Estimated by a model fitted to DFT

tetragonal tin dioxide (100)/B1 cadmium oxide (100) junction
functional: surrogate r2SCAN+rVV10
ideal work of separation (W_sep): 0.67 J/m²

tetragonal niobium arsenide (101)/cubic barium selenide (100) junction
functional: surrogate r2SCAN+rVV10
remark: this method failed a lab check: work of separation
ideal work of separation (W_sep): 0.84 J/m²

Fm-3m Pt(110) on R3m NiS(11-20)
functional: surrogate r2SCAN+rVV10
ideal work of separation (W_sep): 2.41 J/m²

orthorhombic Pd7Se4(010)/orthorhombic Cu3Sn(001) junction
functional: surrogate r2SCAN+rVV10
ideal work of separation (W_sep): 2.06 J/m²

C11b TaNi2(112)/tetragonal germanium dioxide (100) junction
functional: surrogate r2SCAN+rVV10
remark: this method failed a lab check: work of separation
ideal work of separation (W_sep): 2.68 J/m²

orthorhombic scandium digermanide (010)/tetragonal chromium dioxide (100) junction
functional: surrogate r2SCAN+rVV10
ideal work of separation (W_sep): 2.78 J/m²

orthorhombic Cu2SnTe3(101)/rhombohedral scandium chloride (0001) junction
functional: surrogate r2SCAN+rVV10
remark: this method failed a lab check: work of separation
ideal work of separation (W_sep): 0.18 J/m²